Task: estimate the ML-r²SCAN+U and HSE06 result for NbFeNi2O6 (space group R3).
Answer: max. energy harvesting FoM 15.16 GPa

Task: estimate the ML-DFT (r2SCAN) result for Cu3CS4 (space group Pmn2_1).
Answer: max. energy harvesting FoM 0.30 GPa

Task: estimate the ML-DFT (r2SCAN) result for BaAlPO (space group P63mc).
Answer: max. energy harvesting FoM 1.72 GPa

Task: estimate the ML-DFT (r2SCAN) result for Bi2SeS2 (space group Cmc21).
Answer: max. energy harvesting FoM 1.73 GPa

Task: estimate the ML-DFT (r2SCAN) result for V2BiYO8 (space group I-4m2).
Answer: max. energy harvesting FoM 1.03 GPa

Q: What does ML-PBEsol+U give for Ge3O4F2 (space group Pmn2_1)?
A: The max. energy harvesting FoM is 3.38 GPa.

Q: What does ML-DFT (r2SCAN) give for ordered Zn0.5Hg0.5S (space group P3m1)?
A: The max. energy harvesting FoM is 2.53 GPa.

Q: What does ML-DFT (r2SCAN) give for NiBaO2 (space group P3_121)?
A: The max. energy harvesting FoM is 7.12 GPa.

Q: What does ML-r²SCAN+U and HSE06 give for copper titanate (space group Cc)?
A: The max. energy harvesting FoM is 11.82 GPa.

Q: What does ML-DFT (r2SCAN) give for PdBi12O20 (space group I23)?
A: The max. energy harvesting FoM is 8.04 GPa.

Task: estimate the ML-r²SCAN+rVV10 and r²SCAN result for C2Li2CaO4 (space group P4_32_12).
Answer: max. energy harvesting FoM 0.00 GPa

Task: estimate the ML-r²SCAN and HSE06 result for CdAl2SeS3 (space group P1).
Answer: max. energy harvesting FoM 1.24 GPa

Task: estimate the ML-r²SCAN+U and HSE06 result for Fe3Nb3ZrBa12O26 (space group I4mm).
Answer: max. energy harvesting FoM 0.40 GPa

Q: What does ML-r²SCAN+U and HSE06 give for Fe2ZnAsO6 (space group P1)?
A: The max. energy harvesting FoM is 16.80 GPa.

Task: estimate the ML-r²SCAN+U and HSE06 result for OsNiSrO6 (space group P312).
Answer: max. energy harvesting FoM 1.88 GPa

Task: estimate the ML-DFT (r2SCAN) result for TiSr2Na9As3O16 (space group C2).
Answer: max. energy harvesting FoM 1.70 GPa